ML-r2SCAN gives Ba2Pt4In3Sn (P-4m2) a plasma energy of 4.0 eV.
ML-r2SCAN+rVV10 gives the barium scandium sulfide BaSc₄S₇ (Cm, monoclinic) (remark: without LO-TO splitting) a highest optical phonon frequency at Γ of 383 cm⁻¹.
ML-r2SCAN+rVV10 predicts that Mg₃CdTeS₃ (P1̄, triclinic) has a low-frequency dielectric constant of 7.
ML-HSE06 predicts that K2SrCu(NO2)6 (Fmmm) has a predicted band gap Eg of 2.6 eV.
ML-HSE06+SOC gives an InAlN (In fraction 0.3125)/AlN heterostructure (substrate: GaN(0001)) (remark: this method failed a lab check) a valence band offset (In₀.₃₁₂₅Al₀.₆₈₇₅N relative to AlN) of 0.5 eV.
ML-r2SCAN+rVV10 gives In₃AlGeSiSb₄ (Pmn2₁, orthorhombic) a bulk modulus B of 53 GPa.
ML-HSE06 gives the cesium lithium molybdenum bromide Cs₂LiMoBr₆ (Fm3̄m, cubic) a predicted band gap Eg of 3.1 eV.
ML-r2SCAN predicts that glassy Si₀.₈₇Mg₀.₀₉Y₀.₀₄O₀.₉₆₅N₀.₆₁₇ (remark: a learned potential made the glass) has a predicted band gap including tail states of 3.5 eV.
ML-r2SCAN gives Y₂Zr₅MnFe₁₇N₉ (P6₃/mmc, hexagonal) a formation energy of -0.7 eV atom⁻¹.
ML-r2SCAN with HSE06 band edges predicts that Mn incorporated on the Ga sublattice in chalcopyrite GaAlN₂ (remark: further charges may be stable) has an E(+1/0) - E_VBM of 1.6 eV.
an ML model of a learned potential predicts that glassy 72.9SiO₂-10.5La₂O₃-16.6SrO (mol%) has a mass density of 3.5 g/cm^3.
ML-r2SCAN predicts that TbO(NO₃) (P4̄2₁m, tetragonal) (at 300 kelvin) has a lattice thermal conductivity κ_pure of isotopically pure material of 2.5 W/m·K.
ML-RPBE predicts that the (210) face of La₂USnIr₂Pt (Pnma, orthorhombic) has an energy of hydrogen adsorption with the revised Perdew–Burke–Ernzerhof (RPBE) functional of -0.5 eV.
ML-r2SCAN gives CuF3N2 (P-6m2) a modulus of elasticity in shear of 8 GPa.
ML-HSE06+SOC predicts that a Ge/Al₀.₄₃₇₅Ga₀.₅₆₂₅As₀.₇₅Sb₀.₂₅ heterostructure (substrate: In₀.₁₂₅Ga₀.₈₇₅As(110)) (remark: this method failed a lab check) has a valence band offset (Ge relative to Al₀.₄₃₇₅Ga₀.₅₆₂₅As₀.₇₅Sb₀.₂₅) of 0.5 eV.
ML-r2SCAN gives yttrium(III) nitride (P6₃mc, hexagonal) (remark: without LO-TO splitting) a highest optical phonon frequency at Γ of 480 cm⁻¹.